Values estimated by a neural network for known or invented materials:

ML-DFT (LDA) run on NaVSe2 (space group P21), (001) surface finished: work function = 3.72 eV
ML-r²SCAN+rVV10 run on amorphous Zn44Ge40W16 oxide (remark: a learned potential made the glass) finished: material density = 5.26 g/cm3
ML-PBEsol + spin-orbit coupling run on WBa5 (space group P6322, no. 182) finished: room-temperature resistivity = 101 μΩ-cm
ML-r²SCAN, from the Fermi surface run on Zr2BN (space group Cmcm, no. 63) finished: mean plasma frequency = 4.00 eV
ML-hybrid DFT (HSE06) run on Ba2SnSbAs (space group P21/m), (10-1) surface, from the bulk band edges finished: IP = 3.40 eV
an ML model of the study of adsorption in HSE06 (starting from r²SCAN's structures) run on FePt2Al2(01-11) (space group P-3m1, no. 164) finished: E_ads(H) from HSE06 = -0.43 eV
ML-DFT (r2SCAN) run on Sc5AuZn4 (space group P4/mmm, no. 123) finished: bulk modulus K = 88 GPa
ML-r²SCAN+rVV10 run on Ta3Ir3Bi2 (space group Amm2) finished: G = 40.5 GPa
ML-r²SCAN+rVV10 run on amorphous Ge35Sb12S53 (remark: a learned potential made the glass) finished: material density = 3.70 g/cm3
an ML model of the study of adsorption in HSE06+D4 (starting from r²SCAN's structures) run on NbPdZn3(0001) (space group P3m1, no. 156) finished: HSE06-D4 adsorption energy of CO = -1.12 eV
ML-r²SCAN+rVV10 run on amorphous Ta36Te64 (remark: a learned potential made the glass) finished: Young's modulus = 37.0 GPa
ML-r²SCAN+rVV10 run on Al2ZnB2Te9 (space group P-1, no. 2) finished: predicted band gap = 0.94 eV